an ML model of a learned potential predicts that amorphous Si₀.₆₄Mg₀.₃₆Ox has a volumetric mass density of 2.45 g/cm^3.
ML-HSE06 + spin-orbit coupling gives the In₀.₄₃₇₅Ga₀.₅₆₂₅As₀.₀₆₂₅P₀.₉₃₇₅–In₀.₁₈₇₅Al₀.₈₁₂₅As₀.₅₆₂₅Sb₀.₄₃₇₅ heterointerface (substrate: InAs(001)) (remark: this method failed a lab check) a band offset CBM(In₀.₁₈₇₅Al₀.₈₁₂₅As₀.₅₆₂₅Sb₀.₄₃₇₅) − CBM(In₀.₄₃₇₅Ga₀.₅₆₂₅As₀.₀₆₂₅P₀.₉₃₇₅) of 0.70 eV.
an ML model of the study of adsorption in HSE06+D4 (starting from r2SCAN's structures) predicts that a (001)-oriented surface of AlVBr₃ [Pnma, #62] has an adsorption energy of sulfur from HSE06 with the D4 dispersion correction of 0.00 eV.
an ML model of a dielectric-dependent hybrid + spin-orbit coupling predicts that K0.5Na0.5Ta0.25Nb0.75O3/LaAl0.5Sc0.5O3 on NdInS3(001) (remark: this method failed a lab check) has a band offset CBM(LaAl₀.₅Sc₀.₅O₃) − CBM(K₀.₅Na₀.₅Ta₀.₂₅Nb₀.₇₅O₃) of 3.15 eV.
ML-r²SCAN gives a dilute Nb impurity in bcc tantalum metal an enthalpy of dissolution of the solute from its elemental form of 0.06 eV.
ML-r2SCAN+rVV10 predicts that TbICl₂ [Cmcm, #63] has a bulk modulus B_0 of 25.7 GPa.
ML-r²SCAN gives Mn₁₂Rh₁₇ [I4̄3m, #217] a shear elastic modulus of 74 GPa.
ML-r²SCAN predicts that a (110)-oriented surface of Y₂ScPd [P4/mmm, #123] has a work function φ of 3.16 eV.
ML-r2SCAN+U gives Ba₃NiN₄ [R3̄, #148] an average linear thermal expansivity at room temperature of 14.7 ×10⁻⁶ K⁻¹.
ML-GGA-PBEsol predicts that LaSc2MgCu4 [R-3m] has a shear elastic modulus of 26.7 GPa.
ML-r2SCAN with HSE06 band edges predicts that O vacancy in Mg3SiO [Pnma] (in the growth that favours it most) (remark: further charges may be stable) has a defect formation energy with E_F halfway between the VBM and CBM of 1.09 eV.
ML-r2SCAN+rVV10 gives amorphous Si65Zr35 oxynitride with 26% N (remark: a learned potential made the glass) a volumetric mass density of 3.59 g/cm^3.